Machine-learning estimates for known or invented materials (not simulated directly):

Calculations on the IrN (114) surface [P-4m2, #115] with ML-r2SCAN yield a workfunction of 5.36 eV.
With ML-r2SCAN, we obtain for the Ir2Pd3Cu (111) surface [P4/mmm, #123] a workfunction of 5.09 eV.
Calculations on the (010) surface of Al3Zr2As4 [C2/m] with ML-r2SCAN yield a workfunction of 4.32 eV.
With ML-r2SCAN, we obtain for the Sn2Ti3ZrGe6S4N8 (210) surface [P4/mmm, #123] a workfunction of 4.42 eV.
Calculations on the (101) surface of ZrRh5Si [P4/mmm] with ML-r2SCAN yield a workfunction of 4.42 eV.
Calculations on the Y5PbTe4 (210) surface [I4/m, #87] with ML-r2SCAN yield a workfunction of 3.12 eV.
Calculations on the (100) surface of ScMn2N3 [C2/m] with ML-r2SCAN+rVV10 yield a workfunction of 3.55 eV.
Calculations on the La5Ge4 (101) surface [Pnma, #62] with ML-r2SCAN+rVV10 yield a workfunction of 3.14 eV.
Calculations on the (112) surface of Ti6ZnIn [P4/mmm] with ML-r2SCAN yield a workfunction of 4.28 eV.
With ML-r2SCAN+rVV10, we obtain for the SnNiBa (21-30) surface [P6_3/mmc, #194] a workfunction of 3.06 eV.
With ML-r2SCAN, we obtain for the Sr3Ti2Nb6P6Pd9 (012) surface [I2_12_12_1, #24] a workfunction of 3.68 eV.
With ML-r2SCAN, we obtain for the SnInPt (001) surface [P4/nmm, #129] a workfunction of 4.35 eV.
Calculations on the AlZnGd (11-24) surface [P6_3/mmc, #194] with ML-r2SCAN yield a workfunction of 3.55 eV.
With ML-r2SCAN, we obtain for the (111) surface of PaCo4In [F-43m] a workfunction of 4.36 eV.
Calculations on the CoNi3O6 (100) surface [Ia-3, #206] with ML-r2SCAN yield a workfunction of 5.90 eV.
Calculations on the PtZrGe2 (101) surface [P4/nmm, #129] with ML-r2SCAN yield a workfunction of 4.70 eV.